## tetragonal Fr6La6Mn2Ni3O20 in P-4m2
ML-r²SCAN+U results
average linear thermal expansion coefficient at 300 K: 12 ppm/K

## amorphous Al0.8Nd0.2O0.91N0.39 on 4H-SiC
ML-r²SCAN with hybrid band edges results
remark: a learned potential made the glass; this method failed a lab check; 4f levels left out
conduction-band offset ΔEc (barrier for electrons): 0.6 eV

## amorphous FeBaB (atomic ratio Fe:Ba:B = 60:26:14)
ML-r²SCAN results
remark: a learned potential made the glass; the modulus is about 15% above a fully relaxed glass's
elastic modulus (E): 41 GPa

## LiYGeO4 in Pbcn
ML-r²SCAN results
high-frequency dielectric constant ε∞: 3.3

## amorphous Zn59Ge27W14 oxide
ML-r²SCAN results
remark: a learned potential made the glass
dielectric constant κ (static): 11

## I4/mmm SrGa4(112) on I41/amd ScVO4(101)
ML-r²SCAN+rVV10 with HSE06 band edges results
remark: this method failed a lab check
n-type barrier height: 0.3 eV

## rhombohedral La6Nb2B3Pd24 in R-3m
ML-r²SCAN results
ρ(300 K): 50 uOhm cm

## hexagonal ScHf2N (10-12) surface in P63/mmc
ML-r²SCAN results
surface energy γ: 1.9 J m-2

## amorphous GeSbTeSe (atomic ratio Ge:Sb:Te:Se = 12:3:76:9)
an ML model of a learned potential results
ρ_mass: 5.4 g/cm³

## RbAg2PSe4 in I-42m
ML-r²SCAN+rVV10 results
low-frequency dielectric constant: 10

## orthorhombic SrLu2S4 in Pnma
ML-HSE results
estimated energy gap: 2.7 eV

## PtGe2 contact on 3C-SiC(001)
ML-r²SCAN with HSE06 band edges results
remark: this method failed a lab check
n-type barrier height: 0.6 eV

## monoclinic Ga2Si3Rh25 in P21/m
ML-GGA-PBEsol results
ρ(300 K): 48 uOhm cm

## UN2 in P42/mnm
ML-r²SCAN results
E_form: -1.4 eV per atom

## Zn30SnSe21S11 in Cm
ML-r²SCAN results
shear modulus G: 30 GPa

## monoclinic Rh4SnSb in P21/m
ML-r²SCAN results
plasma frequency: 2.9 eV